Al2Se in C2/m, (001) surface plane | an ML model of the study of adsorption in HSE06 (starting from r²SCAN's structures) | O adsorption energy (HSE06) -1.03 eV
AgGaGeS4 in P1, (011) surface | ML-r2SCAN | hydrogen adsorption energy calculated with the r²SCAN functional 0.40 eV
HfZn3Co5HgPt in R-3m, (01-18) surface | an ML model of the study of adsorption in HSE06 (starting from r²SCAN's structures) | adsorption energy E_ads of OH calculated with the HSE06 hybrid functional -1.15 eV
Pd3Ga4 in Pnma, (011) surface plane | ML-RPBE | E_ad of C using RPBE 3.95 eV
LaY5P6 in C2/m, (010) surface plane | an ML model of the study of adsorption in HSE06+D4 (starting from r²SCAN's structures) | H adsorption energy (HSE06+D4) -0.28 eV
Cu6Se6N in I4/mmm, (114) surface plane | ML-RPBE | E_ad of Cl using RPBE 0.04 eV
Ti2SrN in Cmcm, (010) surface | ML-r2SCAN | hydrogen adsorption energy calculated with the r²SCAN functional -0.82 eV
Nb2Fe4AgPt in P4mm, (001) surface | an ML model of the study of adsorption in HSE06+D4 (starting from r²SCAN's structures) | ΔE_ads(H2O) at the HSE06-D4 level -0.38 eV
KC3O5N4H in P-1, (102) surface | ML-RPBE | E_ad of Cl using RPBE 0.51 eV
TaTi12Nb3Rh8 in P4/mmm, (111) surface plane | ML-RPBE | E_ad of N using RPBE -2.40 eV
Co2AuIn4 in R-3m, (11-23) surface | ML-RPBE | E_ad of C using RPBE 3.00 eV
Y2Zr3Si2 in I4/mmm, (001) surface plane | an ML model of the study of adsorption in HSE06+D4 (starting from r²SCAN's structures) | F adsorption energy (HSE06+D4) -2.50 eV
MnPtGa in F-43m, (211) surface plane | ML-r2SCAN | hydrogen adsorption energy calculated with the r²SCAN functional -0.35 eV
ordered Zr0.5Ti0.5Ge in Pmn2_1, (120) surface plane | ML-RPBE | E_ad of C using RPBE 2.41 eV
CoSb2 in Fdd2, (111) surface plane | ML-RPBE | adsorption energy of OH calculated with the RPBE functional 0.26 eV
K2MoO4 in Fd-3m, (100) surface plane | an ML model of the study of adsorption in HSE06 (starting from r²SCAN's structures) | adsorption energy E_ads of CO calculated with the HSE06 hybrid functional -0.14 eV
In8Fe7Ni3Rh24 in Pm-3m, (221) surface plane | ML-RPBE | adsorption energy of COOH calculated with the RPBE functional -0.85 eV
MgCoRuSi in F-43m, (100) surface plane | an ML model of the study of adsorption in HSE06+D4 (starting from r²SCAN's structures) | H adsorption energy (HSE06+D4) -1.07 eV
AgCu2PSe4 in I-42m, (001) surface plane | an ML model of the study of adsorption in HSE06 (starting from r²SCAN+rVV10's structures) | S adsorption energy (HSE06) 0.89 eV
IrAuIn3 in P2, (011) surface plane | an ML model of the study of adsorption in HSE06+D4 (starting from r²SCAN's structures) | ΔE_ads(OH) at the HSE06-D4 level -0.20 eV
CuAuSe3 in Pnma, (210) surface | ML-RPBE | adsorption energy of OH calculated with the RPBE functional 0.92 eV
AgIn26As26I in R3m, (0001) surface plane | ML-RPBE | E_ad of S using RPBE 0.45 eV
NiNGe2 in P2_1/c, (012) surface plane | ML-RPBE | E_ad of H using RPBE -0.31 eV
Ge16S7 in I-43m, (211) surface | an ML model of the study of adsorption in HSE06 (starting from r²SCAN's structures) | H adsorption energy (HSE06) -0.33 eV